Estimated by a model fitted to DFT

Calculations on I41md NbAs(001) on Cmcm BaPd(010) with ML-estimated r2SCAN+rVV10 yield a work of separation of 1.49 J/m².
With ML-estimated r2SCAN+rVV10, we obtain for CdSb-type ZnAs(100) on top of ferroelectric orthorhombic ZrO2(100) a work of separation of 0.68 J/m².
With ML-estimated r2SCAN+rVV10, we obtain for hexagonal Ru(10-10) on top of hexagonal Mg(0001) a work of separation of 3.43 J/m².
With ML-estimated r2SCAN+rVV10, we obtain for trigonal Ta2C(0001) on top of tetragonal Pd4Se(100) a work of separation of 5.23 J/m².
With ML-estimated r2SCAN+rVV10, we obtain for cubic ZnSe(100) on top of cubic PbS(100) a work of separation of 0.5 J/m².
With ML-estimated r2SCAN+rVV10, we obtain for tetragonal TaAs(103) on top of cementite-type Cr3C(011) a work of separation of 3.6 J/m².
Calculations on Re(0001) on HfO2(100) (polar orthorhombic hafnia structure) with ML-estimated r2SCAN+rVV10 (remark: this method failed a lab check: a work of adhesion's change between two substrates) yield a work of separation of 1.67 J/m².
With ML-estimated r2SCAN+rVV10, we obtain for orthorhombic CuTe(001) on top of monoclinic CuAl(11-2) a work of separation of 0.8 J/m².
Calculations on trirutile MgSb2O6(001) on top of trigonal SiO2(01-11) with ML-estimated r2SCAN+rVV10 yield a work of separation of 1.91 J/m².
Calculations on rock-salt NdS(100) on top of tetragonal TiGa3(001) with ML-estimated r2SCAN+rVV10 yield a work of separation of 1.47 J/m².
With ML-estimated r2SCAN+rVV10, we obtain for I41/a CaZnF4(001) on Fd-3m MgSc2S4(100) a work of separation of 1.27 J/m².
Calculations on Fm-3m Fe3Al(110) on Pnma CaSnO3(001) with ML-estimated r2SCAN+rVV10 (remark: this method failed a lab check: work of separation) yield a work of separation of 2.94 J/m².
With ML-estimated r2SCAN+rVV10, we obtain for fcc Al(100) on top of cubic InSb(100) (remark: this method failed a lab check: work of separation) a work of separation of 1.34 J/m².
Calculations on hcp Tl(0001) on top of C15 ScNi2(100) with ML-estimated r2SCAN+rVV10 yield a work of separation of 2.08 J/m².
Calculations on Ru(0001) on an IrO2(101) (rutile type) substrate with ML-estimated r2SCAN+rVV10 (remark: this method has passed no lab check, and failed one on pairs that react) yield a work of separation of 3.54 J/m².
With ML-estimated r2SCAN+rVV10, we obtain for tetragonal Ta5Ge3(110) on top of tetragonal MoO2(001) a work of separation of 2.98 J/m².
With ML-estimated r2SCAN+rVV10, we obtain for orthorhombic Cu2SnTe3(010) on top of cubic LaPd3(100) a work of separation of 1.95 J/m².
With ML-estimated r2SCAN+rVV10, we obtain for tetragonal Ba2Nb5O9(001) on top of B2 TiTc(110) a work of separation of 2.18 J/m².
Calculations on Ca(111) on a SiO2(100) (rutile structure) substrate with ML-estimated r2SCAN+rVV10 (remark: this method failed a lab check: a work of adhesion's change between two substrates) yield a work of separation of 1.02 J/m².
With ML-estimated r2SCAN+rVV10, we obtain for cubic Yb(100) on top of perovskite CaSnO3(010) (remark: this method failed a lab check: work of separation) a work of separation of 3.05 J/m².
Calculations on tetragonal TiAl(110) on top of orthorhombic Cs2S3(110) with ML-estimated r2SCAN+rVV10 (remark: this method failed a lab check: work of separation) yield a work of separation of 0.93 J/m².
Calculations on cubic BaNbO3(100) on top of tetragonal Ba2Nb5O9(001) with ML-estimated r2SCAN+rVV10 yield a work of separation of 2.87 J/m².
Calculations on Pn-3m SiC2N4(110) on Fm-3m Li3Sb(110) with ML-estimated r2SCAN+rVV10 yield a work of separation of 1.11 J/m².
With ML-estimated r2SCAN+rVV10, we obtain for V(110) on a Ga2O3(0001) (corundum structure) substrate (remark: this method failed a lab check: a work of adhesion's change between two substrates) a work of separation of 2.47 J/m².
Calculations on anti-ThCr2Si2-type Gd2BiO2(001) on top of cubic LaPd3(100) with ML-estimated r2SCAN+rVV10 yield a work of separation of 3.23 J/m².
With ML-estimated r2SCAN+rVV10, we obtain for Fe(110) on a BN(0001) (layered boron nitride structure) substrate (remark: this method failed its lab check) a work of separation of 0.8 J/m².
With ML-estimated r2SCAN+rVV10, we obtain for trigonal HfSe2(0001) on top of monoclinic Y2Si2O7(110) a work of separation of 0.4 J/m².
With ML-estimated r2SCAN+rVV10, we obtain for rutile RuO2(110) on top of trigonal CuScS2(11-20) (remark: this method failed a lab check: work of separation) a work of separation of 1.86 J/m².
Calculations on hexagonal WC(11-20) on top of TiSi2(010) (Fddd) with ML-estimated r2SCAN+rVV10 yield a work of separation of 4.07 J/m².
With ML-estimated r2SCAN+rVV10, we obtain for cubic Li2S(110) on top of cubic ZnGa2O4(110) a work of separation of 1.28 J/m².
Calculations on rock-salt InTe(111) on top of antiperovskite K3OI(100) with ML-estimated r2SCAN+rVV10 (remark: this method failed a lab check: work of separation) yield a work of separation of 0.83 J/m².
Calculations on hexagonal WN(0001) on top of rhombohedral CaPdF6(11-20) with ML-estimated r2SCAN+rVV10 (remark: this method failed a lab check: work of separation) yield a work of separation of 3.24 J/m².